# Properties predicted by machine learning for known or invented materials (not first-principles results)

Compound	Symmetry	System	Theory	Remark	Result
Cs2MnSe2 (cesium manganese selenide)	P2/m	-	ML-DD-RSH-CAM with spin-orbit coupling	-	predicted bandgap 3.85 eV
CuBeO2 (copper beryllium oxide)	R-3m	-	ML-r²SCAN+U	-	low-frequency dielectric constant 9.3
Pbcn MgTe2O5(110) on P-3m1 HfS2(0001)	-	-	ML-r²SCAN+rVV10	this method failed a lab check	work of separation 0.22 J m-2
cadmium sulfide (CdS)	P63mc	Pt_S defect	ML-HSE	further charges may be stable	charge-state transition level (0/-) referenced to the VBM 1.78 eV
ordered Ga0.75Al0.25Sb	P-43m	Mg_Ga defect	ML-HSE	further charges may be stable	charge-state transition level (0/-) referenced to the VBM 0.02 eV
Th3V2Se3 (thorium vanadium selenide)	P2/m	-	ML-r²SCAN	-	ρ(300 K) 99 μΩ·cm
Ni-Ca-In-Al compound Ni4CaInAl5	P-6m2	-	ML-r²SCAN	-	plasma frequency 4.96 eV
single-layer PbI2 in contact with ZrN(100)	-	-	ML-r²SCAN+rVV10 with HSE06 band edges	this method failed a lab check	Φ_Bn 0.45 eV
TiMg2Sn2	C2/m	-	ML-r²SCAN	-	predicted bandgap 0.00 eV
amorphous Si–Sr–La–O (20.4 at.% Si, 16 at.% Sr, 2.7 at.% La and 60.9 at.% O)	-	-	ML-r²SCAN	a learned potential made the glass	energy of formation -3.19 eV per atom
Sr4CuMn2O9 (strontium copper manganese oxide)	P1	-	ML-r²SCAN+U	-	predicted bandgap 1.85 eV
K11NaTe3Br24	P21/m	-	ML-HSE	-	predicted bandgap 3.05 eV